| compound | space group | method | absorption cross section per unit volume of a small sphere in water from 700 to 1350 nm [μm²/μm³] |
|---|---|---|---|
| ErIn₆Ga₈ | R3̄ | ML-r2SCAN meta-GGA | 1.74 |
| TaPt₄ | Imma | ML-r2SCAN meta-GGA | 3.12 |
| LiCo₆Ge₆ | P6/mmm | ML-r2SCAN meta-GGA | 5.48 |
| SrAgZn₂V | Imm2 | ML-r2SCAN meta-GGA | 5.02 |